Values estimated by a neural network for possibly hypothetical materials

At the ML-r²SCAN+rVV10 level, P-6m2 WC(10-10) on Fm-3m NiSi2(110) (remark: this method failed a lab check) shows an ideal work of separation (W$_{sep}$) of 3.39 J/m2.

According to ML-DFT-r2SCAN, Ba$_{21}$OSe$_6$S$_8$F$_{12}$ [#8] has a shear modulus of 21.6 GPa.

According to ML-r²SCAN with HSE06 band edges, interstitial H in YSc2N3 [P-3m1] (remark: further charges may be stable) has a donor level (+/0) above E$_v$ of 0.90 eV.

At the ML-DFT-HSE06 level, the (11-20) surface of LaBO3 [P63cm] (from the bulk band edges) shows an ionization potential of 6.56 eV.

At the ML-DFT-r2SCAN level, Mo$_3$Mn in contact with ZrO$_2$ (remark: a learned potential made the glass; this method failed a lab check) shows an effective work function of the metal on the dielectric of 4.02 eV.

According to ML-r²SCAN+rVV10, paired S-on-Ge and Ge-on-S antisites in Cu$_4$GeS$_4$ [#167] (charge: 0) has a formation energy of a pair of neighbouring anti-site defects of 3.96 eV.

At the ML-r²SCAN+U level, the thallium tungsten fluoride Tl$_3$WF$_7$ [#160] (300 K) shows a lattice thermal conductivity κ$_{pure}$ of isotopically pure material of 0.53 W m⁻¹ K⁻¹.

At the ML-DFT-HSE06 level, amorphous tantalum magnesium silicon oxide (Ta$_{0.76}$Mg$_{0.14}$Si$_{0.1}$O$_{2.24}$) (remark: a learned potential made the glass) shows a predicted gap with tail states of 4.68 eV.

According to ML-DFT-r2SCAN, amorphous B-Co-Ta (42 at.% Co and 14 at.% Ta, balance B) (remark: a learned potential made the glass) has a density of 9.80 g/cm³.

According to ML-DFT-r2SCAN, Sm$_2$Ge$_2$O$_7$ [#12] has a high-frequency dielectric constant of 3.34.

According to ML-r²SCAN+rVV10, amorphous Si74W13P13 oxide (remark: a learned potential made the glass) has a density of 2.84 g/cm³.

According to ML-DFT-r2SCAN, Ga$_2$Al$_4$BaB$_2$O$_{13}$ [#44] has a bulk modulus of 144 GPa.